Chapter 3 focuses on NdCr2LiGe2O9, with an ML-estimated linear thermal expansion coefficient of 5.4 ×10⁻⁶ K⁻¹.